Surrogate-model predictions

{"compound": "Fm-3m ScS(100) on Fm-3m KF(100)", "method": "ML-predicted r2SCAN+rVV10", "remark": "this method failed a lab check: work of separation", "work of separation (WoS) [J/m^2]": 0.6}
{"compound": "Pm-3m TiRu(110) on P63mc CdSe(0001)A", "method": "ML-predicted r2SCAN+rVV10", "remark": "this method failed a lab check: work of separation", "work of separation (WoS) [J/m^2]": 1.9}
{"compound": "Im-3m Na(100) on P63/mmc BaAgP(10-12)", "method": "ML-predicted r2SCAN+rVV10", "remark": "this method failed a lab check: work of separation", "work of separation (WoS) [J/m^2]": 0.6}
{"compound": "Fm-3m Ir2P(100) on Fm-3m InTe(100)", "method": "ML-predicted r2SCAN+rVV10", "work of separation (WoS) [J/m^2]": 2.5}
{"compound": "BiCuS2(100) [Pnma] with a NaYS2(0001) [R-3m] overlayer", "method": "ML-predicted r2SCAN+rVV10", "work of separation (WoS) [J/m^2]": 0.7}
{"compound": "AlInP2(112) [P-4m2] [zincblende (110)] with a NbIr3(100) [Pm-3m] overlayer", "method": "ML-predicted r2SCAN+rVV10", "remark": "this method failed a lab check: work of separation", "work of separation (WoS) [J/m^2]": 3.7}
{"compound": "KBr(110) with an In(101) overlayer", "method": "ML-predicted r2SCAN+rVV10", "remark": "this method failed a lab check: a work of adhesion's change between two substrates", "interfacial cleavage energy [J/m^2]": 0.3}
{"compound": "MnAs(10-10) [P6_3/mmc] with an YGa2(10-11) [P6/mmm] overlayer", "method": "ML-predicted r2SCAN+rVV10", "work of separation (WoS) [J/m^2]": 1.6}
{"compound": "Al4CO4(010) [Cmc2_1] with a TiSb2(112) [I4/mcm] overlayer", "method": "ML-predicted r2SCAN+rVV10", "remark": "this method failed a lab check: work of separation", "work of separation (WoS) [J/m^2]": 1.1}
{"compound": "NbP(101) [I4_1md] with an Ag(111) [Fm-3m] overlayer", "method": "ML-predicted r2SCAN+rVV10", "work of separation (WoS) [J/m^2]": 2.1}
{"compound": "CaBr2(110) [Pnnm] with a ScAl3(100) [Pm-3m] overlayer", "method": "ML-predicted r2SCAN+rVV10", "remark": "this method failed a lab check: work of separation", "work of separation (WoS) [J/m^2]": 0.4}
{"compound": "Sc2C(0001) [P-3m1] with a Sr(0001) [P6_3/mmc] overlayer", "method": "ML-predicted r2SCAN+rVV10", "work of separation (WoS) [J/m^2]": 1.4}